# Estimates from a network trained on simulations for materials that may not exist

Pd2CdGeSe4 (space group I-42m), Cd and Pd on each other's sites, charge: 0; ML-r²SCAN; energy to exchange two nearby atoms 0.18 eV
amorphous HfO$_2$–crystalline Nb$_3$Ta interface; ML-r²SCAN (remark: a learned potential made the glass; this method failed a lab check); effective work function 3.76 eV
BeAs$_2$ (space group P2$_1$/c); ML-r2SCAN+rVV10 (remark: without LO-TO splitting); top optical phonon 598 cm⁻¹
NbSrO$_3$ (space group Pm$\bar{3}$m), (110)-oriented surface, from the bulk band edges; ML-r²SCAN; ionization potential 3.83 eV
amorphous Zr45P39Al16 oxide; ML-r2SCAN+rVV10 (remark: a learned potential made the glass); density 3.78 g/cm³
monolayer WSi2N4 on TaSe2; ML-r2SCAN+rVV10; unrelaxed work of separation 0.31 J/m²
BiGa$_5$Ti$_2$As$_2$O$_{18}$ (space group P1); ML-r²SCAN; static permittivity 24.2
Co2Si on Si(001), with segregated F; ML-r2SCAN with HSE06 band edges (remark: this method failed a lab check); electron barrier 0.67 eV
Ba$_2$CoP$_2$O$_8$ (space group P2$_1$/c); ML-HSE06; predicted band gap 4.98 eV
ZrAg$_3$KS$_4$ (space group P$\bar{1}$); ML-r2SCAN+rVV10; energy of formation -0.90 eV per atom
RhSrSi$_2$ (space group P2$_1$/m), neutral silicon monovacancy, Si-rich limit; ML-r²SCAN; defect formation energy 1.63 eV
LiZnP (110)/MoC (11$\bar{2}$0) stack; ML-r2SCAN+rVV10 (remark: this method failed a lab check); work of separation 2.37 J/m²
Mg$_{14}$CuBS$_{16}$ (space group Cm); ML-r2SCAN, over all directions; mean electron mass 0.45 electron masses
B5PN4 (space group P1); ML-r2SCAN+rVV10; predicted band gap 1.76 eV
cesium selenate (space group Pnma), (011)-oriented surface, from the bulk band edges; ML-HSE06; ionization potential 7.12 eV
Ge$_4$As$_6$Se$_{78}$S$_{12}$ glass; ML-r2SCAN+rVV10 (remark: a learned potential made the glass); density 3.97 g/cm³
Mg2(PO4)(OH) (space group I-42m); ML-HSE06; predicted band gap 6.97 eV
Zn$_5$Pd$_4$Zr (space group P4/mmm), (100)-oriented surface; ML-r²SCAN; adsorption energy of F by r2SCAN -1.91 eV
(SiO$_2$)$_{0.851}$(La$_2$O$_3$)$_{0.115}$(Y$_2$O$_3$)$_{0.034}$ glass; ML-r²SCAN (remark: a learned potential made the glass); predicted gap with tail states 4.55 eV
WSe$_2$ monolayer on a VN (100) electrode; ML-r2SCAN+rVV10; unrelaxed work of separation 0.53 J/m²
Zr3Tl3Co3B2S11 (space group R-3m); ML-r²SCAN; static permittivity 21.7
GaPd$_5$Y (space group P4/mmm); ML-r²SCAN; energy of formation -0.73 eV per atom
ZrMo$_2$ (111)/CoSi$_2$ (111) stack; ML-r2SCAN+rVV10 (remark: this method failed a lab check); work of separation 4.63 J/m²
bilayer TaCoTe$_4$; ML-r2SCAN+rVV10 (remark: this method failed a lab check); work of separation 0.357 J/m²
amorphous Ni95Hf5; ML-r²SCAN (remark: a learned potential made the glass); formation energy 0.03 eV/atom
SrBaTe$_2$ (space group R$\bar{3}$m); ML-r²SCAN; mean lattice thermal conductivity with one isotope of each element at 300 K by the Boltzmann equation in r2SCAN 5.9 W/(m K)
Am$_2$LiCsO$_4$ (space group Cmcm); ML-r²SCAN; predicted band gap 0.03 eV
ReUO (space group P4/nmm); ML-r²SCAN; plasma frequency 2.29 eV
SrTiO$_3$ (100)/ThO$_2$ (111), fit 3; ML-r2SCAN+rVV10 with HSE06 band edges; valence offset (film less substrate) 0.26 eV
RhScSe (space group P213); ML-HSE06; electronic permittivity 16.0
monolayer SnS on CoSi2(110); ML-r2SCAN+rVV10; unrelaxed work of separation 1.46 J/m²
Si0.21875Ge0.78125/Hf0.9375Sn0.0625 on Si0.75Ge0.25(001); ML-HSE06 + SOC (remark: this method failed a lab check); electron barrier from the first layer into the second -0.07 eV